# Machine-learning estimates (not simulated directly)

We ran ML-r2SCAN on Fe4 Pt4 Ru1 (space group I4/mmm) and found that its plasma frequency is 4.63 eV.
We ran ML-r2SCAN on Au3 Mo1 Pd12 (space group P4/mmm) and found that its plasma frequency is 3.61 eV.
When Ag1 Ga2 Sc2 (space group P4/mbm) is calculated with ML-r2SCAN, the plasma frequency is 3.52 eV.
We ran ML-r2SCAN on In4 Mg1 Sn1 (space group P-6m2) and found that its plasma frequency is 7.60 eV.